BaAgIn2Ge in I4mm by ML-DFT (r2SCAN) → ε″ (interband, 0.5 eV) 26.9
Rb3KBa2Cu2 in P3m1 by ML-DFT (r2SCAN) → ε″ (interband, 0.5 eV) 46
Sr2Pt4Mn3As in P-4m2 by ML-DFT (r2SCAN) → ε″ (interband, 0.5 eV) 51
V13Pd3 in Amm2 by ML-DFT (r2SCAN) → ε″ (interband, 0.5 eV) 128
ScZn3Ga4Ag in R-3m by ML-DFT (r2SCAN) → ε″ (interband, 0.5 eV) 85
Mg3NiCu2Au3 in P-62m by ML-DFT (r2SCAN) → ε″ (interband, 0.5 eV) 97
Sc4Ni2RuPt in R-3m by ML-DFT (r2SCAN) → ε″ (interband, 0.5 eV) 84
Sc3Zn2Si3 in Cmcm by ML-DFT (r2SCAN) → ε″ (interband, 0.5 eV) 58
Ca3ScAl3In2Au3 in Cmc21 by ML-DFT (r2SCAN) → ε″ (interband, 0.5 eV) 50
La2Cu3AuSn4 in P-4m2 by ML-DFT (r2SCAN) → ε″ (interband, 0.5 eV) 55
MgAg6Au2 in P42/mnm by ML-DFT (r2SCAN) → ε″ (interband, 0.5 eV) 98
Mg21CuPd9Au7 in P-1 by ML-DFT (r2SCAN) → ε″ (interband, 0.5 eV) 126
Ga16Sb8Pd7Pt in Pm by ML-DFT (r2SCAN) → ε″ (interband, 0.5 eV) 58
CeIrSi in P213 by ML-DFT (r2SCAN) → ε″ (interband, 0.5 eV) 46
Ca2Pt4WGa3 in P-4m2 by ML-DFT (r2SCAN) → ε″ (interband, 0.5 eV) 62
W2PdB2 in Immm by ML-DFT (r2SCAN) → ε″ (interband, 0.5 eV) 58
CoTeSe in P213 by ML-DFT (r2SCAN) → ε″ (interband, 0.5 eV) 27.6
Ti4Co2Ir3 in P-3m1 by ML-DFT (r2SCAN) → ε″ (interband, 0.5 eV) 46
SrSn2Sb in P4/mmm by ML-r2SCAN+rVV10 → ε″ (interband, 0.5 eV) 96
Ba2Ir2Sc2B in C2/m by ML-DFT (r2SCAN) → ε″ (interband, 0.5 eV) 34.6
Ti2CuAu in P4mm by ML-DFT (r2SCAN) → ε″ (interband, 0.5 eV) 10.8
Ti2SbO2 in I4/mmm by ML-DFT (r2SCAN) → ε″ (interband, 0.5 eV) 24.3
SrIn2Bi2 in P63/mmc by ML-DFT (r2SCAN) → ε″ (interband, 0.5 eV) 2.84
Ca2Mg3Ir in R-3m by ML-DFT (r2SCAN) → ε″ (interband, 0.5 eV) 68
Sn4Sb2C15 in Ibam by ML-DFT (r2SCAN) → ε″ (interband, 0.5 eV) 20.6
ScMgCl4 in F-43m by ML-DFT (r2SCAN) → ε″ (interband, 0.5 eV) 0.88
Y12As2C3SeS6 in P2/m by ML-DFT (r2SCAN) → ε″ (interband, 0.5 eV) 15.8
Sr6Ge2ON in Fm-3m by ML-r2SCAN+rVV10 → ε″ (interband, 0.5 eV) 10.0
AlMgAg in P-62m by ML-DFT (r2SCAN) → ε″ (interband, 0.5 eV) 85
MgIn8Ir6Ru in Cmcm by ML-DFT (r2SCAN) → ε″ (interband, 0.5 eV) 58
Sc5SiSe5 in C2/m by ML-DFT (r2SCAN) → ε″ (interband, 0.5 eV) 2.52
Ca2MgHf in P4/mmm by ML-DFT (r2SCAN) → ε″ (interband, 0.5 eV) 63